Neural-network predictions for known or invented materials

| formula | symmetry | functional | result |
|---|---|---|---|
| SnYTe | P4/nmm | ML-r²SCAN+D4 | estimated electronic band gap 0.00 eV |
| Cu3Be2Si3Te8 | P21/c | ML-r2SCAN | electronic contribution to the dielectric constant from r2SCAN 9.7 |